Approximate values from a learned model for real and hypothetical materials

crystal & method & electron barrier [eV] \\
\hline
orthorhombic perovskite-structured LaInO$_3$ (100) covered by Au (001) & ML-r²SCAN+rVV10 with HSE06 band edges & 2.03 \\
A-type sesquioxide-structured La$_2$O$_3$ (0001) covered by AgMg (110) & ML-r²SCAN+rVV10 with HSE06 band edges & 1.61 \\
rhombohedral trifluoride-structured AlF$_3$ (01$\bar{1}$2) covered by Cu (001) & ML-r²SCAN+rVV10 with HSE06 band edges & 1.95 \\
B-type pentoxide-structured Ta$_2$O$_5$ (111) covered by Ta (110) & ML-r²SCAN+rVV10 with HSE06 band edges & 0.65 \\
HfO$_2$ (001) (tetragonal zirconia type) covered by Tl (0001) & ML-r²SCAN+rVV10 with HSE06 band edges & 1.26 \\
rock salt-structured NaF (001) covered by Ir (111) & ML-r²SCAN+rVV10 with HSE06 band edges & 5.04 \\
trigonal boria-structured B$_2$O$_3$ (01$\bar{1}$1) covered by Cu$_3$Au (111) & ML-r²SCAN+rVV10 with HSE06 band edges & 3.39 \\
Pt(001) on Na2O(111) (antifluorite structure) & ML-r²SCAN+rVV10 with HSE06 band edges & 2.57 \\